Rough figures, taken from calculations and perturbed at random

1. GaN, iron–vacancy complex (Fe_Ga–V_Ga): approximate HSE06 pairing energy ((Fe_Ga–V_Ga)^{×} formed from Fe_Ga^{×} + V_Ga^{×}, positive means attraction) 0.09 eV
2. monoclinic HfO2 [P21/c], C on O's site next to Ta on Hf's site: approximate HSE06 pairing energy ((C_O–Ta_Hf)′ formed from C_O′′ + Ta_Hf^{•}, positive means attraction) 1.02 eV
3. monoclinic Ga2O3, chlorine–germanium complex (Cl_O–Ge_Ga): approximate HSE06 pairing energy (E_F at the CBM, positive means attraction) -0.22 eV